Approximate values from a learned model

body-centered cubic Nb, dilute Al solute by ML-DFT-r2SCAN => heat of solution from its element -0.75 eV
YAgS2 [Pnma], at 300 K by ML-DFT-r2SCAN => isotopically pure lattice thermal conductivity 1.07 W/(m K)
Fe$_{3}$V$_{2}$Dy$_{4}$Li$_{5}$O$_{18}$ [P-1, no. 2] by ML-r2SCAN+U => formation energy -2.75 eV per atom
Ir$_{2}$MgSr$_{2}$ [C2/c, no. 15] by ML-DFT-r2SCAN => shear modulus 28.6 GPa
Sr2MnZn3 [P21/c] by ML-DFT-r2SCAN => plasma frequency 2.24 eV
ZnSe/In0.125Ga0.875As0.9375P0.0625 on InP(001) by ML-HSE06 with spin–orbit coupling (remark: this method failed a lab check) => electron barrier from the first layer into the second -0.42 eV
Na3Te3Pt8AuS9 [F-43m] by ML-DFT-r2SCAN (remark: without LO-TO splitting) => highest zone-center phonon 370 cm⁻¹
Ti$_{2}$AlC(0001)/SrTiO$_{3}$(110) by ML-r2SCAN+rVV10 (remark: this method failed a lab check) => work of separation 2.90 J/m²
Rh$_{2}$Ru$_{2}$Cr [Cmcm, no. 63], (021) facet by ML-RPBE => adsorption energy of N by RPBE -0.93 eV
β-Al0.75Ga1.25O3/β-Al0.75In0.25GaO3 on β-Ga2O3(010) by an ML model of a dielectric-dependent hybrid with spin–orbit coupling (remark: this method failed a lab check) => electron barrier from the first layer into the second -0.26 eV
V$_{3}$Sb(100)/Pt(111) by ML-r2SCAN+rVV10 (remark: this method failed a lab check) => work of separation 4.83 J/m²
AlGaF$_{6}$ [Imma, no. 74] by ML-DFT-r2SCAN => estimated band gap 7.06 eV
ThNCl (2L) by ML-r2SCAN+rVV10 (remark: this method failed a lab check) => work of separation 0.422 J/m²
ScMgLaSe$_{4}$ [Imma, no. 74], at 300 K by ML-r2SCAN+rVV10 => isotopically pure lattice thermal conductivity 2.78 W/(m K)
AlFeCu$_{2}$O$_{5}$ [P2$_{1}$, no. 4] by ML-DFT-r2SCAN => electron effective mass 8.7 electron masses
Rh$_{4}$V$_{3}$Nb$_{16}$Hf$_{9}$ [P4/mmm, no. 123] by ML-DFT-r2SCAN => shear modulus 48.9 GPa